Machine-learning estimates, not calculations

At the surrogate r2SCAN+rVV10 level, the TaSb<sub>2</sub>(001)/BaWO<sub>4</sub>(101) interface (remark: this method failed a lab check: work of separation) shows a separation work of 1.45 J/m2.

At the surrogate r2SCAN+rVV10 level, the SrSn(010)/SrGeTeO<sub>6</sub>(0001) interface (remark: this method failed a lab check: work of separation) shows a separation work of 1.19 J/m2.

At the surrogate r2SCAN+rVV10 level, Pm-3m NdZn(100) on P63/mcm Zr5Al3C(10-10) shows a separation work of 2.62 J/m2.

According to surrogate r2SCAN+rVV10, the Co<sub>2</sub>B(211)/Nb<sub>5</sub>Te<sub>4</sub>(110) interface has a separation work of 1.89 J/m2.

According to surrogate r2SCAN+rVV10, the TiSi(210)/YAg(110) interface has a separation work of 2.26 J/m2.

According to surrogate r2SCAN+rVV10, P21/m PbTi3O7(100) on Fm-3m Cs2ZrCl6(110) has a separation work of 0.31 J/m2.

According to surrogate r2SCAN+rVV10, the PtSi(101)/La<sub>2</sub>BiO<sub>2</sub>(103) interface has a separation work of 1.59 J/m2.

At the surrogate r2SCAN+rVV10 level, the NbIr(101)/Sr<sub>4</sub>As<sub>2</sub>O(001) interface (remark: this method failed a lab check: work of separation) shows a separation work of 1.82 J/m2.

At the surrogate r2SCAN+rVV10 level, the Mg(0001)/SnSe(010) [Cmcm] interface (remark: this method failed a lab check: work of separation) shows a separation work of 0.57 J/m2.

According to surrogate r2SCAN+rVV10, P-3m1 Sc2C(10-10) on P63/mmc Hf3Al3C5(0001) has a separation work of 2.85 J/m2.

At the surrogate r2SCAN+rVV10 level, R-3 MgTiO3(01-12) on I-42d AgInSe2(101) shows a separation work of 0.61 J/m2.

At the surrogate r2SCAN+rVV10 level, the NbRu(111)/KDyS<sub>2</sub>(10-14) interface (remark: this method failed a lab check: work of separation) shows a separation work of 1.83 J/m2.

At the surrogate r2SCAN+rVV10 level, F-43m YNiBi(100) on P4/nmm SrHCl(001) shows a separation work of 0.42 J/m2.

According to surrogate r2SCAN+rVV10, Fm-3m KCl(100) on Fm-3m KBr(100) has a separation work of 0.4 J/m2.

At the surrogate r2SCAN+rVV10 level, I41md NbAs(101) on Im-3m Mo(110) shows a separation work of 4.25 J/m2.

According to surrogate r2SCAN+rVV10, Pm-3m YAg(110) on Cmc21 BaMgF4(010) (remark: this method failed a lab check: work of separation) has a separation work of 0.75 J/m2.